Rough figures, taken from calculations and perturbed at random

Q: What does approximate HSE06 give for an Al atom occupying a C site in C [Fd-3m]?
A: The depth of the +1/0 level below the CBM is 5.28 eV.